## VP/Ge(111) metal-semiconductor junction
ML-r2SCAN with HSE06 band edges results
remark: this method failed a lab check
n-type Schottky barrier: 0.67 eV

## Zr$_2$Pd/diamond(111) metal-semiconductor junction
ML-r2SCAN with HSE06 band edges results
remark: this method failed a lab check
n-type Schottky barrier: 4.00 eV

## Rh2Sn on InAlAs2(001)
ML-r2SCAN with HSE06 band edges results
remark: this method failed a lab check
n-type Schottky barrier: 0.63 eV

## NiSi/diamond(111) metal-semiconductor junction
ML-r2SCAN with HSE06 band edges results
remark: this method failed a lab check
n-type Schottky barrier: 4.52 eV

## Sc$_3$CoC$_4$/Si(100) metal-semiconductor junction, with interfacial La
ML-r2SCAN with HSE06 band edges results
remark: this method failed a lab check
n-type Schottky barrier: 0.19 eV

## Sc$_5$Si$_3$/Si(100) metal-semiconductor junction, with interfacial Ca
ML-r2SCAN with HSE06 band edges results
remark: this method failed a lab check
n-type Schottky barrier: 0.12 eV

## Ta$_2$Co/GaN(000$\bar{1}$) metal-semiconductor junction
ML-r2SCAN with HSE06 band edges results
remark: this method failed a lab check
n-type Schottky barrier: 0.81 eV

## HfRh3 on CdTe(001)
ML-r2SCAN with HSE06 band edges results
remark: this method failed a lab check
n-type Schottky barrier: 0.50 eV

## NbCr$_2$/3C-SiC(110) metal-semiconductor junction
ML-r2SCAN with HSE06 band edges results
remark: this method failed a lab check
n-type Schottky barrier: 0.42 eV

## VRh on InAlAs2(001)
ML-r2SCAN with HSE06 band edges results
remark: this method failed a lab check
n-type Schottky barrier: 0.59 eV

## Hf$_3$Rh$_5$/SiGe(110) metal-semiconductor junction
ML-r2SCAN with HSE06 band edges results
remark: this method failed a lab check
n-type Schottky barrier: 0.70 eV

## OsO$_2$/Si(100) metal-semiconductor junction, with interfacial Te
ML-r2SCAN with HSE06 band edges results
remark: this method failed a lab check
n-type Schottky barrier: 0.36 eV

## Hf$_5$Ge$_3$/β-Ga$_2$O$_3$(100) metal-semiconductor junction
ML-r2SCAN with HSE06 band edges results
remark: this method failed a lab check
n-type Schottky barrier: 0.12 eV

## ScB2 on AlN(000-1)
ML-r2SCAN with HSE06 band edges results
remark: this method failed a lab check
n-type Schottky barrier: 0.42 eV

## Hf$_5$Si$_3$/Si(100) metal-semiconductor junction, with interfacial Zr
ML-r2SCAN with HSE06 band edges results
remark: this method failed a lab check
n-type Schottky barrier: 0.27 eV

## LaGe/F-terminated diamond(100) metal-semiconductor junction
ML-r2SCAN with HSE06 band edges results
remark: this method failed a lab check
n-type Schottky barrier: 0.30 eV